Calculated results with some random noise added

## β-Ga2O3, Ge_Ga-Mg_Ga associate
approximate hybrid DFT (HSE06) results
binding energy of the complex for Ge_Ga^• + Mg_Ga^× ⇌ (Ge_Ga–Mg_Ga)^• (> 0 is attractive): 0.06 eV

## zinc-blende GaP [F-43m], O on P's site next to O on P's site
approximate hybrid DFT (HSE06) results
remark: the host may rearrange around O_P–O_P(0)
binding energy of the complex for O_P^× + O_P^× ⇌ (O_P–O_P)^× (> 0 is attractive): 1.7 eV

## c-Si, B_Si-C_i associate
approximate hybrid DFT (HSE06) results
binding energy of the complex for B_Si′ + C_i^• + h⁺ ⇌ (B_Si–C_i)^• (> 0 is attractive): 1.9 eV

## wurtzite BeO [No. 186], F_O-H_i associate
approximate hybrid DFT (HSE06) results
remark: some electrons of F_O–H_i(-4) may be the host's own; F_O–H_i(-4) may not be converged; some electrons of F_O(-3) may be the host's own
binding energy of the complex for F_O′′′ + H_i′ ⇌ (F_O–H_i)′′′′ (> 0 is attractive): -0.42 eV